Estimates only: a machine-learned model predicted what each named method would give, and no value below is a calculation or measurement. Some random noise has been added.

What does surrogate HSE06 give for the interstitial trapping energy of the SeV cluster in silicon after capturing a single Cl interstitial (remark: all defects neutral)? 3.9 eV.
The association energy (energy released on pairing, with all species neutral) that surrogate HSE06 assigns to a single Au interstitial adjacent to Na at a site normally held by Ge in SiGe (F-43m) is about 3.79 eV.
We consider one Au atom in an interstitial position added to a monovacancy with two Zn substituted in its first shell in Si (Fd-3m) (remark: all defects neutral), for which the surrogate HSE06 stepwise interstitial binding energy is 4.79 eV.
This section concerns the first-neighbour pair formed by the Ni interstitial and the Ni_i defect in Ge (Fd-3m), whose complex binding energy (sum of the two neutral formation energies minus that of the neutral pair) in surrogate HSE06 is 0.7 eV.
Surrogate HSE06 complex binding energy (sum of the two neutral formation energies minus that of the neutral pair) for the nearest-neighbour pair of one Na atom in an interstitial position and Ca on the Ge sublattice in Ge: about 1.5 eV.
This section concerns the Ag interstitial directly beside one F atom in place of a host Si atom in silicon (remark: all defects neutral), whose pairwise binding energy in surrogate HSE06 is 2.9 eV.
The surrogate HSE06 neutral-interstitial binding energy for the vacancy-centred GeV cluster in Si (Fd-3m) after capturing the Ni_i defect is 3.7 eV.
Within the surrogate HSE06 approximation, the pair binding energy (energy of the isolated neutral defects minus that of the neutral pair) for the Ru interstitial next to the Br-on-Si substitution in SiGe, ordered as zinc blende (the real alloy is random) takes the value 1.59 eV.
Turning to S at a site normally held by Si with B at an interstitial site as its nearest neighbour in SiGe (F-43m), the surrogate HSE06 binding energy (separated minus paired, all defects neutral) amounts to 3.0 eV.
Evaluating the stepwise interstitial binding energy for the vacancy-centred Sn4V cluster in Si after capturing Cl at an interstitial site (remark: all defects neutral) with surrogate HSE06 gives 1.9 eV.
Result for Ge (Fd-3m) containing Ti at an interstitial site and the Sr_Ge substitutional defect as nearest neighbours, surrogate HSE06 level, pair binding strength (energy by which the neutral pair lies below its separate neutral constituents): 2.2 eV.
This section concerns a single S atom replacing Si paired with the Ru-on-Si substitution at nearest-neighbour distance in SiGe, whose pair binding energy (energy of the isolated neutral defects minus that of the neutral pair) in surrogate HSE06 is 1.6 eV.
At the surrogate HSE06 level, the neutral binding energy (referenced to the two isolated neutral defects, positive if pairing is favoured) for one Li atom in an interstitial position and Ti at a site normally held by Si in adjacent positions in the silicon lattice is 1.3 eV.
Modelling Cu at an interstitial site added to a vacant site bordered by three C in substitutional positions in Ge with surrogate HSE06, one finds that the incremental binding energy (separate cluster and interstitial minus the combined complex, all neutral) is 3.7 eV.
